| Compound | Space group | Theory | N(E_F) with SOC [per eV per atom] |
|---|---|---|---|
| Hf3CoRu12 | P4/mmm | ML-DFT-r2SCAN | 1.05 |
| Fe3Cu5 | P4/mmm | ML-DFT-r2SCAN | 0.515 |
| Hf7Al4FeSiGe2 | R3m | ML-DFT-r2SCAN | 0.464 |
| Nb4ZnGaC2 | P-6m2 | ML-DFT-r2SCAN | 0.385 |
| W7Si3 | P6_3/mmc | ML-DFT-r2SCAN | 0.516 |
| Ca2Pt2Al3Bi | Cm | ML-DFT-r2SCAN | 0.329 |
| CrNi14Zn | C2/m | ML-DFT-r2SCAN | 1.10 |
| NbTe | P4/nmm | ML-r²SCAN+rVV10 | 0.576 |
| Ta2Ru5GaN2 | P4/mbm | ML-DFT-r2SCAN | 0.348 |
| Hf4N3F2 | P-3m1 | ML-DFT-r2SCAN | 0.276 |
| IrZnFe4 | P4/mmm | ML-DFT-r2SCAN | 0.520 |
| Zr2AlGe4 | P-4m2 | ML-DFT-r2SCAN | 0.221 |
| Y2Pd2Sb | P4/mbm | ML-DFT-r2SCAN | 0.503 |
| CaPt2As | Pnma | ML-DFT-r2SCAN | 0.340 |
| TbGaCo3Ge | P-42m | ML-DFT-r2SCAN | 0.66 |
| La2Ir3PtAl4 | P-4m2 | ML-DFT-r2SCAN | 0.525 |